orthorhombic Hg1 Rb2 Se2 Sn1 Te2 [#42] | ML-r2SCAN+rVV10 | electron effective mass: 0.37 mₑ
SrCa$_{8}$HgTe$_{10}$ [P-1, triclinic] | ML-r²SCAN | electron effective mass: 0.44 mₑ
C$_{22}$H$_{28}$I$_{2}$N$_{4}$O$_{2}$PtS$_{2}$ [P-1, triclinic] | ML-r2SCAN+rVV10 | electron effective mass: 6.1 mₑ
FeGa$_{2}$As$_{2}$O$_{7}$ [R32, rhombohedral] | ML-r²SCAN | electron effective mass: 1.54 mₑ
La$_{3}$YSe$_{6}$ [Pnnm, orthorhombic] | ML-r2SCAN+rVV10 | electron effective mass: 0.51 mₑ
Rb$_{2}$ThSO$_{6}$ [Fm-3m, cubic] | ML-r²SCAN | electron effective mass: 0.91 mₑ
Cs2BeHfS4 [Fddd] | ML-r2SCAN+rVV10 | electron effective mass: 1.19 mₑ
BaMn(BO3)2 [R-3] | ML-r2SCAN+U | electron effective mass: 4.4 mₑ
MnTiO$_{4}$ [Cccm, orthorhombic] | ML-r2SCAN+U | electron effective mass: 1.45 mₑ
BaPd(BO$_{3}$)$_{2}$ [R-3, rhombohedral] | ML-r²SCAN | electron effective mass: 2.9 mₑ
C$_{5}$H$_{4}$ClN$_{3}$O$_{2}$ [Pnma, orthorhombic] | ML-r2SCAN+rVV10 | electron effective mass: 5.6 mₑ
AsSeS [P2$_{1}$, monoclinic] | ML-r2SCAN+rVV10 | electron effective mass: 0.78 mₑ
Rb3Hg2F7 [I4/mmm] | ML-r²SCAN | electron effective mass: 0.56 mₑ
CsSbPuO$_{6}$ [Imma, orthorhombic] | ML-r²SCAN | electron effective mass: 2.72 mₑ
Sr$_{2}$CaTe$_{3}$ [Immm, orthorhombic] | ML-r2SCAN+rVV10 | electron effective mass: 0.36 mₑ
C$_{32}$H$_{32}$N$_{2}$O$_{4}$S$_{4}$ [P-1, triclinic] | ML-r2SCAN+rVV10 | electron effective mass: 5.2 mₑ
K$_{2}$PbSnSb$_{2}$ [P3m1, trigonal] | ML-r2SCAN+rVV10 | electron effective mass: 0.243 mₑ
Zr2Bi2S7 [Imm2] | ML-r2SCAN+rVV10 | electron effective mass: 0.86 mₑ
AgMn(SeO$_{4}$)$_{2}$ [P-1, triclinic] | ML-r²SCAN | electron effective mass: 8.6 mₑ
Li$_{4}$Ag$_{3}$PO$_{6}$ [R3m, rhombohedral] | ML-r²SCAN | electron effective mass: 0.56 mₑ
Cs$_{2}$ZrSe$_{3}$ [Cmcm, orthorhombic] | ML-r2SCAN+rVV10 | electron effective mass: 0.73 mₑ
InOF [Cmce, orthorhombic] | ML-r²SCAN | electron effective mass: 0.28 mₑ
Cs2GdTbO4 [P-3m1] | ML-r²SCAN | electron effective mass: 0.58 mₑ
CdGa2O4 [Pnma] | ML-r²SCAN | electron effective mass: 0.230 mₑ
CaGa2P2 [P-6m2] | ML-r²SCAN | electron effective mass: 0.38 mₑ
Li$_{2}$Sr$_{2}$CeS$_{5}$ [P2$_{1}$, monoclinic] | ML-r²SCAN | electron effective mass: 39 mₑ
Tb$_{2}$Bi$_{3}$F$_{15}$ [Cc, monoclinic] | ML-r2SCAN+rVV10 | electron effective mass: 2.64 mₑ
Be5Sn2P3N3 [C2/m] | ML-r²SCAN | electron effective mass: 0.41 mₑ
Na6Zn2HgS6 [C2/m] | ML-r2SCAN+rVV10 | electron effective mass: 0.35 mₑ
Cs$_{8}$Ca$_{5}$Ag$_{12}$F$_{30}$ [P1, triclinic] | ML-r²SCAN | electron effective mass: 0.72 mₑ
K$_{4}$Pa$_{2}$BiWO$_{12}$ [P1, triclinic] | ML-r²SCAN | electron effective mass: 1.81 mₑ
MgZnC [F-43m, cubic] | ML-r²SCAN | electron effective mass: 0.231 mₑ